# Approximate values from a learned model for possibly hypothetical materials

Calculations on C10H11Li3O (Fddd) with ML-r2SCAN+rVV10 yield a stiffness matrix element C12 of 12 GPa.